# Neural-network predictions

With ML-r²SCAN+rVV10 shifted to the HSE06 gap, we obtain for Cl6KSrY (#65) a direct absorption onset at α = 10 μm⁻¹ of 6.73 eV.

Calculations on Rb2S6Sc2Ti (#12) with ML-r²SCAN shifted to the HSE06 gap yield a direct absorption onset at α = 10 μm⁻¹ of 2.55 eV.

With ML-r²SCAN+rVV10 shifted to the HSE06 gap, we obtain for CsLi2TaSe4 (Ama2) a direct absorption onset at α = 10 μm⁻¹ of 3.49 eV.

Calculations on Cr3Ga5O12 (#11) with ML-r²SCAN+U shifted to the HSE06 gap yield a direct absorption onset at α = 10 μm⁻¹ of 5.30 eV.

Calculations on F6Ge2Mn (#15) with ML-r²SCAN+U shifted to the HSE06 gap yield a direct absorption onset at α = 10 μm⁻¹ of 5.77 eV.

With ML-r²SCAN+rVV10 shifted to the HSE06 gap, we obtain for B2H12O4Si14 (#14) a direct absorption onset at α = 10 μm⁻¹ of 3.12 eV.

With ML-r²SCAN shifted to the HSE06 gap, we obtain for BaGe4N7Y (#186) a direct absorption onset at α = 10 μm⁻¹ of 4.48 eV.

Calculations on Ag6S3Te6Ti2Zr (#12) with ML-r²SCAN shifted to the HSE06 gap yield a direct absorption onset at α = 10 μm⁻¹ of 1.84 eV.

With ML-r²SCAN shifted to the HSE06 gap, we obtain for Ge2HfNa2O9Pb (#5) a direct absorption onset at α = 10 μm⁻¹ of 4.48 eV.

With ML-r²SCAN shifted to the HSE06 gap, we obtain for RaPbTeO6 (P312) a direct absorption onset at α = 10 μm⁻¹ of 4.29 eV.

With ML-r²SCAN+rVV10 shifted to the HSE06 gap, we obtain for CdCl9Mg2Tl3 (#164) a direct absorption onset at α = 10 μm⁻¹ of 5.46 eV.

With ML-r²SCAN shifted to the HSE06 gap, we obtain for Mg3MnN6Zr2 (#12) a direct absorption onset at α = 10 μm⁻¹ of 2.47 eV.

With ML-r²SCAN shifted to the HSE06 gap, we obtain for KMg2N4Re (#31) a direct absorption onset at α = 10 μm⁻¹ of 4.08 eV.

With ML-r²SCAN+rVV10 shifted to the HSE06 gap, we obtain for Au24H14F12N4Se8Rh2 (P-1) a direct absorption onset at α = 10 μm⁻¹ of 2.08 eV.

With ML-r²SCAN shifted to the HSE06 gap, we obtain for OTeZn2 (#115) a direct absorption onset at α = 10 μm⁻¹ of 2.61 eV.

Calculations on AsCsO6Te (#74) with ML-r²SCAN shifted to the HSE06 gap yield a direct absorption onset at α = 10 μm⁻¹ of 4.25 eV.